Compound  Symmetry  Functional  Electron effective mass [m0]
AgNi3Al6Si6O18(BO3)3(OH)4  R3m, no. 160  ML-DFT (r2SCAN)  2.31